Surrogate-model predictions

1. In (101) deposited on LaGaO3 (110): ML-r²SCAN+rVV10 (remark: this method failed a lab check: work of separation) work of separation 0.76 J/m²
2. Ta2O5 (110) (B-type pentoxide structure)–Pd (001) interface: ML-r²SCAN+rVV10 (remark: this method failed a lab check: a work of adhesion's change between two substrates) work of separation 1.27 J/m²
3. TaSi2 (10−11) (C40 structure)–Al (001) interface: ML-r²SCAN+rVV10 (remark: this method has passed no lab check, and failed one on pairs that react) work of separation 2.63 J/m²
4. Bi2O2Se (112) deposited on ZrS2 (0001): ML-r²SCAN+rVV10 work of separation 0.39 J/m²
5. P4/mmm MnAl(001) on Fm-3m KBr(100): ML-r²SCAN+rVV10 (remark: this method failed a lab check: work of separation) work of separation 0.37 J/m²
6. P21212 Pd7Se4(110) on Pm-3m AuZn(110): ML-r²SCAN+rVV10 work of separation 2.05 J/m²
7. I4/mcm Mo2B(101) on I4/mcm Co2B(110): ML-r²SCAN+rVV10 work of separation 5.29 J/m²
8. Si-terminated RuSi (111) (caesium chloride structure)–Pt (111) interface: ML-r²SCAN+rVV10 (remark: this method has passed no lab check, and failed one on pairs that react) work of separation 4.33 J/m²
9. Pbcn V2C(110) on P4/mmm PdHg(101): ML-r²SCAN+rVV10 work of separation 3.34 J/m²
10. NaF (100) deposited on SrO (100): ML-r²SCAN+rVV10 work of separation 0.38 J/m²
11. LiYF4 (101) (scheelite structure)–Ir (001) interface: ML-r²SCAN+rVV10 (remark: this method failed a lab check: a work of adhesion's change between two substrates) work of separation 0.61 J/m²
12. Zn(0001) on Al-ended AlB2(0001) (aluminium diboride structure): ML-r²SCAN+rVV10 (remark: this method has passed no lab check, and failed one on pairs that react) work of separation 1.29 J/m²